Neural-network predictions (not simulated directly):

Cmce KO(111) on a F-43m SiGe(110) substrate; ML-r2SCAN+rVV10 with HSE06 band edges; conduction offset (film less substrate): 2.6 eV
N4Zn2AlSi5 (P-6m2, hexagonal); ML-DFT-r2SCAN; reflectance (dip in reflectance): 24 %
Li2K2SiO5 (P63/mmc, hexagonal); ML-DFT-r2SCAN; distance to the next conduction band: 0.4 eV
BaBSi4N7 (P63mc, hexagonal), evaluated at temperature T = 300 K; ML-DFT-r2SCAN; median lifetime (heat carriers): 23 ps